# Properties predicted by machine learning for known or invented materials

compound, symmetry, system, method, remark, result
antiperovskite AgFe3N, -, "V_N⁰ defect, N-rich", ML-DFT (r2SCAN), -, formation enthalpy 1.5 eV
rubidium lithium zinc selenide (RbLiZnSe2), "I-4m2, #119", Al_Zn defect, ML-hybrid DFT (HSE06), further charges may be stable, (+1/0) defect level above the top of the valence band 2.8 eV
ordered Mg0.8Zn0.2Se, "I-4, #82", temperature: 300, ML-r2SCAN+rVV10, -, "isotopically pure average lattice thermal conductivity at 300 K (r2SCAN, BTE) 15 W/(m·K)"
La-Ga compound La13Ga2, "P-1, #2", (001) surface plane, ML-DFT (r2SCAN), -, surface energy γ 0.7 J/m2